Surrogate-model predictions

crystal & symmetry & case & theory & result \\
\hline
orthorhombic Si2N2O & - & nearest-neighbour configuration of the Ta-on-Si substitution and P substituting for N & ML-HSE06 & neutral-state association energy 0.55 eV \\
zinc-blende InP & - & complex of the C_P substitutional defect and Ga substituting for In at nearest-neighbour separation & ML-predicted HSE06 & binding energy (positive if they attract) (Fermi level at mid-gap) -0.07 eV \\
rutile GeO2 & - & Sc substituting for Ge in the first coordination shell of a single Be interstitial & estimated HSE06 & complex binding energy with E_F at the valence band's top 0.65 eV \\
m-HfO2 & - & nitrogen at an oxygen site beside nitrogen at an oxygen site & ML-estimated HSE06 & binding energy (attraction positive) for N_O(+1) + N_O(+2) → N_O–N_O(+3) 3.45 eV \\
diamond cubic Si & Fd-3m & P_Si-Ni_i complex & ML-HSE06 & E_B (neutral) -0.07 eV \\
4H-SiC & P63mc & As_Si-Pt_Si pair & ML-estimated HSE06 & binding energy (Fermi level at the conduction band's bottom) 1.15 eV \\
wurtzite GaN & P63mc & S substituting for N paired with a single Li interstitial at nearest-neighbour distance & ML-estimated HSE06 & complex binding energy for total charge +2 -0.42 eV \\
zinc-blende GaAs & - & complex of Hf on the Ga sublattice and the H interstitial at nearest-neighbour separation & surrogate HSE06 & association energy for Hf_Ga(+1) + H_i(-1) → Hf_Ga–H_i(0) 0.86 eV \\
zinc-blende ZnS & F-43m & Li interstitial directly beside the Y-on-Zn substitution & ML-predicted HSE06 & complex binding energy, Y_Zn(+1) + Li_i(+1) → Y_Zn–Li_i(+2) -0.23 eV \\
β-Si3N4 & - & complex of Ag in place of one Si atom and a N interstitial & surrogate HSE06 & binding energy for E_F pinned at the conduction band's bottom -3.66 eV \\
wurtzite AlN & - & Na-on-Al substitution and Si at a site normally held by Al side by side & surrogate HSE06 & fixed-charge binding energy (q = -1) 1.24 eV \\
zircon (ZrSiO4) & - & Mn on the Si site beside a La_Zr substitution & ML-HSE06 & binding energy, neutral complex from neutral partners 1.84 eV \\
rock-salt MgO & - & Sn_Mg-Cu_i complex & surrogate HSE06 & fixed-charge binding energy for Sn_Mg(0) + Cu_i(-1) → Sn_Mg–Cu_i(-1) 1.03 eV \\
zinc-blende ZnTe & - & Fe-on-Zn substitution as a nearest neighbour of the Mn interstitial & estimated HSE06 & binding energy, neutral complex from neutral partners 0.36 eV \\
diamond (C) & - & Pd_C-S_C complex & ML-HSE06 & Fermi-level-dependent binding energy at the valence band's top -0.2 eV \\
tetragonal SrTiO3 & I4/mcm & substitutional Ba on the Sr site with a single Re atom replacing Ti as its nearest neighbour & ML-HSE06 & binding energy when E_F lies at mid-gap -0.06 eV \\